Values estimated by a neural network for real and hypothetical materials (not first-principles results).

1. Se8H8Er2F4 in P2_1/c, No. 14: ML-r2SCAN+rVV10 electron band mass 1.0 mₑ
2. amorphous La32Ni28Ta22Si18 oxide: ML-r2SCAN with HSE06's shift (remark: a learned potential made the glass; this method failed a lab check) estimated E_g (Tauc) 4.9 eV
3. ZrRh3S6 in P6322, Rh and Zr on each other's sites, charge: 0: ML-r²SCAN defect formation energy E_form of a closely spaced antisite pair 1.8 eV
4. monolayer α-In2Se3 (tetrahedral In down) on As(01-12): ML-r2SCAN+rVV10 with HSE06 band edges (remark: this method failed a lab check) electron Schottky barrier 0.5 eV
5. V5Ir4Rh in P4/mmm, No. 123: ML-r²SCAN incompressibility 270 GPa
6. titanium trisulfide (10-1) (P2_1/m) on top of MgBe2N2(0001) (P-3m1): ML-r2SCAN+rVV10 (remark: this method failed a lab check) work of separation 0.4 J m⁻²
7. molybdenum phosphide (10-10) (P-6m2) on a Cu2CdSnTe4(103) (I-42m) substrate: ML-r2SCAN+rVV10 with HSE06 band edges (remark: this method failed a lab check) electron Schottky barrier 0.2 eV
8. Ca5Sn3 in I4/mcm, (100) surface: ML-r²SCAN workfunction 2.7 eV
9. a-Te21.6Ti6.9Ga3.8Al2.1O65.7: ML-r2SCAN with HSE06's shift (remark: a learned potential made the glass; this method failed a lab check) estimated E_g (Tauc) 3.7 eV
10. SnLaAgS3 in C2/m, No. 12: ML-HSE06 high-frequency relative permittivity 9
11. Lu3Sc5Cu2Te2O18 in Ia-3, No. 206, O vacancy defect (Vac_O): ML-DD-RSH-CAM (remark: further charges may be stable) (0/−1) charge transition level above the VBM 3.2 eV
12. boron arsenide (110) (F-43m)/zirconium diselenide (0001) (P-3m1): ML-r2SCAN+rVV10 with HSE06 band edges valence band offset E_v(BAs) − E_v(ZrSe2) 0.2 eV
13. PbTi24Ge7O64 in P-42m, No. 111: ML-r²SCAN estimated bandgap 2.5 eV
14. Li3Mn2Al3Zn3Se11 in P-1, No. 2: ML-r²SCAN high-frequency dielectric constant ε_∞ (r2SCAN) 5.2
15. Y4Mg4Zn3Co2Ir in Pmm2, No. 25: ML-r²SCAN enthalpy of formation -0.3 eV/atom
16. ZrNi2Ge2 in P4/nmm, No. 129: ML-GGA-PBEsol intrinsic resistivity at 300 K 26 μΩ-cm
17. zinc oxide/Ga0.875Al0.125N heterojunction, coherently strained to (0001)-oriented AlN: ML-HSE06 + spin-orbit coupling (remark: this method failed a lab check) conduction band offset E_c(Al0.125Ga0.875N) − E_c(ZnO) 0.6 eV
18. Zr7SnO16 in P1: ML-r²SCAN electron band mass 3 mₑ
19. La28Zr3Zn7Se19 in C2/m, No. 12: ML-r2SCAN+rVV10 plasma energy 1.7 eV
20. SiH2S in Amm2, No. 38: ML-r2SCAN+rVV10 effective mass of holes 1.1 mₑ
21. amorphous SiO2/HfO2 gate stack with 50% Gd–50% Te oxide dipole layer: ML-r²SCAN (remark: a learned potential made the glass; this method failed a lab check; the HfO2 is largely crystalline) V_t shift -0.53 V
22. Mg3PtO4(021) in Cmmm, No. 65, from the bulk band edges: ML-r2SCAN+U ionization potential 4.0 eV
23. copper(111) deposited on Zr-terminated orthorhombic perovskite-structured strontium zirconate (010): ML-r2SCAN+rVV10 (remark: this method failed a lab check) work of separation 1.1 J m⁻²
24. RbAlO2 (rubidium aluminate) in Fd-3m, No. 227: ML-r2SCAN+rVV10 electron band mass 0.4 mₑ
25. Ti3SiB in Pm-3m, No. 221: ML-PBEsol + spin-orbit coupling intrinsic resistivity at 300 K 65 μΩ-cm
26. Mo3Os on a diamond(001) substrate: ML-r²SCAN interface energy per unit area 4.1 J m⁻²
27. Al4Ga2Cu9Se18 in P21/c, (110) surface: ML-r²SCAN γ_surf 0.3 J m⁻²
28. Cu2NiSn3S8 in R-3m, Sn vacancy: ML-r2SCAN with HSE06 band edges (remark: further charges may be stable) (0/−1) charge transition level above the VBM 0.7 eV
29. Li2ZnS2 in P3m1, No. 156: ML-r²SCAN incompressibility 52 GPa
30. BaNbSbO6 in P-31c, No. 163, substitutional Ti on the Nb site (Ti_Nb): ML-r2SCAN with HSE06 band edges (remark: further charges may be stable) (0/−1) charge transition level above the VBM 1.5 eV
31. tin(100) deposited on rock salt-structured lithium chloride (001): ML-r2SCAN+rVV10 with HSE06 band edges electron Schottky barrier 4.0 eV
32. Ga2GeO5 in C2/c, (31-1) surface: ML-r²SCAN γ_surf 1.2 J m⁻²